A fitted model's guesses for known or invented materials:

With ML-r²SCAN, from the Fermi surface, we obtain for Zr2MoC3 in C2/m an average Drude plasma frequency of 3.69 eV.
With ML-r²SCAN, we obtain for Sc5Ir3 in P63/mcm a shear elastic modulus of 36.9 GPa.